Machine-learning estimates, not calculations

We ran ML-r²SCAN+rVV10 on TiSe(10-10) on an As(0001) substrate and found that its separation work is 0.33 J m-2.